# Learned estimates of DFT results for possibly hypothetical materials (not simulated directly)

crystal; case; theory; remark; formation energy with Fermi level in mid gap [eV]
matlockite-type SrIF; strontium vacancy, optimal growth conditions for forming the defect; ML-r2SCAN with HSE06 band edges; further charges may be stable; 0.24